Compound & Symmetry & Theory & ⟨ωph⟩ [cm^-1] \\
\hline
K2MgO2 & P21/c & ML-DFT (r2SCAN) & 256 \\